# Neural-network predictions for known or invented materials (not calculations)

When Ta3Fe8Ir (space group R3m, no. 160) is calculated with ML-r²SCAN, the plasma energy is 2.54 eV.
We ran ML-r²SCAN on amorphous SiO2/HfO2 with an oxide layer of 75% Zr and 25% Rb (remark: a learned potential made the glass; this method failed a lab check; the HfO2 is largely crystalline) and found that its gate threshold voltage shift is -0.674 V.
We ran ML-r2SCAN+U on Ba2Ge2Mn4O11 (space group Cmmm) and found that its bulk modulus is 120 GPa.
We ran ML-HSE06 + spin-orbit coupling on an In0.625Ga0.375As0.6875P0.3125/In0.5Al0.5As0.25P0.75 heterostructure, strained to In0.875Al0.125As (001) (remark: this method failed a lab check) and found that its barrier height for holes going from In0.625Ga0.375As0.6875P0.3125 to In0.5Al0.5As0.25P0.75 is 0.32 eV.